# Estimates from a network trained on simulations for real and hypothetical materials (not first-principles results)

According to an ML model of a dielectric-dependent hybrid with spin–orbit coupling, the interface of β-(In₀.₂₅Ga₀.₇₅)₂O₃ with β-Al₀.₅In₀.₂₅Ga₁.₂₅O₃ grown on β-Al₀.₂₅In₀.₂₅Ga₁.₅O₃(010) (remark: this method failed a lab check) has a CBO (β-Al₀.₅In₀.₂₅Ga₁.₂₅O₃ − β-In₀.₅Ga₁.₅O₃) of 0.7 eV.
According to an ML model of a dielectric-dependent hybrid with spin–orbit coupling, NaTa0.25Sb0.75O3/LaAlO3 on KTaO3(001) (remark: this method failed a lab check) has a CBO (LaAlO₃ − NaTa₀.₂₅Sb₀.₇₅O₃) of 2.1 eV.
At the ML model of a dielectric-dependent hybrid with spin–orbit coupling level, the interface of β-Al₁.₂₅In₀.₂₅Ga₀.₅O₃ with β-(Al₀.₆₂₅Ga₀.₃₇₅)₂O₃ grown on β-Al₀.₂₅Ga₁.₇₅O₃(2̄01) (remark: this method failed a lab check) shows a CBO (β-Al₁.₂₅Ga₀.₇₅O₃ − β-Al₁.₂₅In₀.₂₅Ga₀.₅O₃) of 0.3 eV.
According to an ML model of a dielectric-dependent hybrid with spin–orbit coupling, the interface of Ba₀.₅Sr₀.₅Sn₀.₅Ge₀.₅O₃ with KTa₀.₅Nb₀.₅O₃ grown on K₀.₅Ag₀.₅TaO₃(001) (remark: this method failed a lab check) has a CBO (KTa₀.₅Nb₀.₅O₃ − Ba₀.₅Sr₀.₅Sn₀.₅Ge₀.₅O₃) of 0.7 eV.
At the ML model of a dielectric-dependent hybrid with spin–orbit coupling level, the interface of PbTiO₃ with BaTiO₃ grown on NaSbO₃(001) (remark: this method failed a lab check) shows a CBO (BaTiO₃ − PbTiO₃) of -0.1 eV.
According to an ML model of a dielectric-dependent hybrid with spin–orbit coupling, the interface of PbHfO₃ with KNbO₃ grown on PbHf₀.₅Ge₀.₅O₃(001) (remark: this method failed a lab check) has a CBO (KNbO₃ − PbHfO₃) of -1.3 eV.
According to an ML model of a dielectric-dependent hybrid with spin–orbit coupling, SrTiO3/Ba0.5Ca0.5TiO3 on KNbO3(001) (remark: this method failed a lab check) has a CBO (Ba₀.₅Ca₀.₅TiO₃ − SrTiO₃) of -0.1 eV.
According to an ML model of a dielectric-dependent hybrid with spin–orbit coupling, the interface of KNbO₃ with La₀.₅Y₀.₅ScO₃ grown on KNbO₃(001) (remark: this method failed a lab check) has a CBO (La₀.₅Y₀.₅ScO₃ − KNbO₃) of 3.3 eV.